# Values estimated by a neural network for materials that may not exist

Calculations on NaCoHP2O7 [P1] with ML-r2SCAN+U yield a shear modulus of 36.0 GPa.